Machine-learning estimates, not calculations

{"formula": "R-3m KLaTe2(11-20) on Fm-3m LiBr(100)", "xc": "ML-predicted r2SCAN+rVV10", "work of interfacial separation [J m-2]": 0.33}
{"formula": "film of Fe(111) [Im-3m] on CuAl2(110) [I4/mcm]", "xc": "ML-predicted r2SCAN+rVV10", "work of interfacial separation [J m-2]": 3.75}
{"formula": "film of V(111) [Im-3m] on CuMnAs(100) [P4/nmm]", "xc": "ML-predicted r2SCAN+rVV10", "work of interfacial separation [J m-2]": 3.66}
{"formula": "film of CoAl(111) [Pm-3m] on RbAu(110) [Pm-3m]", "xc": "ML-predicted r2SCAN+rVV10", "remark": "this method failed a lab check: work of separation", "work of interfacial separation [J m-2]": 1.67}
{"formula": "film of SrNbO3(010) [Pnma] on Sr2TiO4(001) [I4/mmm]", "xc": "ML-predicted r2SCAN+rVV10", "remark": "this method failed a lab check: work of separation", "work of interfacial separation [J m-2]": 3.02}
{"formula": "film of RbSmS2(0001) [R-3m] on NaBr(100) [Fm-3m]", "xc": "ML-predicted r2SCAN+rVV10", "work of interfacial separation [J m-2]": 0.17}
{"formula": "Pnma NiSi(011) on P4/mbm Ta3B2(100)", "xc": "ML-predicted r2SCAN+rVV10", "work of interfacial separation [J m-2]": 5.25}
{"formula": "film of Cu3Sn(001) [Pmmn] on W(100) [Im-3m]", "xc": "ML-predicted r2SCAN+rVV10", "work of interfacial separation [J m-2]": 3.74}
{"formula": "film of FePd(001) [P4/mmm] on NbB(111) [Cmcm]", "xc": "ML-predicted r2SCAN+rVV10", "work of interfacial separation [J m-2]": 4.72}
{"formula": "Pnma CaSc2O4(001) on R-3m NaScO2(10-14)", "xc": "ML-predicted r2SCAN+rVV10", "work of interfacial separation [J m-2]": 1.3}
{"formula": "Fm-3m Co2MnSi(110) on P3121 GeO2(10-10)", "xc": "ML-predicted r2SCAN+rVV10", "remark": "this method failed a lab check: work of separation", "work of interfacial separation [J m-2]": 2.22}
{"formula": "film of Nb3Al2C(110) [P4132] on Ag(110) [Fm-3m]", "xc": "ML-predicted r2SCAN+rVV10", "work of interfacial separation [J m-2]": 2.66}
{"formula": "P63/mmc Mg(0001) on P6322 BaAl2O4(0001)", "xc": "ML-predicted r2SCAN+rVV10", "remark": "this method failed a lab check: work of separation", "work of interfacial separation [J m-2]": 1.12}
{"formula": "film of KNdTe2(10-11) [R-3m] on InSe(0001) [P63/mmc]", "xc": "ML-predicted r2SCAN+rVV10", "work of interfacial separation [J m-2]": 0.19}
{"formula": "film of MgAu(110) [Pm-3m] on CuAl2(211) [I4/mcm]", "xc": "ML-predicted r2SCAN+rVV10", "work of interfacial separation [J m-2]": 2.02}
{"formula": "film of PtCoO2(0001) [R-3m] on NbGa3(101) [I4/mmm]", "xc": "ML-predicted r2SCAN+rVV10", "work of interfacial separation [J m-2]": 5.29}
{"formula": "Ni(001) on BaSO4(100) (baryte structure)", "xc": "ML-predicted r2SCAN+rVV10", "remark": "this method failed a lab check: a work of adhesion's change between two substrates", "work of separation (WoS) [J m-2]": 0.71}
{"formula": "film of PbTiO3(100) [Pm-3m] on Ba3V2O8(01-12) [R-3m]", "xc": "ML-predicted r2SCAN+rVV10", "work of interfacial separation [J m-2]": 1.13}
{"formula": "film of ScTe(10-13) [P63/mmc] on RuAl(111) [Pm-3m]", "xc": "ML-predicted r2SCAN+rVV10", "work of interfacial separation [J m-2]": 3.81}
{"formula": "film of HfS3(001) [P21/m] on KAuO2(001) [Pmmm]", "xc": "ML-predicted r2SCAN+rVV10", "work of interfacial separation [J m-2]": 0.26}
{"formula": "film of VTc(100) [Pm-3m] on In(101) [I4/mmm]", "xc": "ML-predicted r2SCAN+rVV10", "work of interfacial separation [J m-2]": 3.19}
{"formula": "film of BaTiO3(010) [Amm2] on BaHfN2(001) [P4/nmm]", "xc": "ML-predicted r2SCAN+rVV10", "work of interfacial separation [J m-2]": 0.7}
{"formula": "film of LuRh2(111) [Fd-3m] on Sr2PdO3(001) [Immm]", "xc": "ML-predicted r2SCAN+rVV10", "remark": "this method failed a lab check: work of separation", "work of interfacial separation [J m-2]": 1.75}
{"formula": "film of CoSi(100) [P213] on BaHCl(001) [P4/nmm]", "xc": "ML-predicted r2SCAN+rVV10", "remark": "this method failed a lab check: work of separation", "work of interfacial separation [J m-2]": 0.77}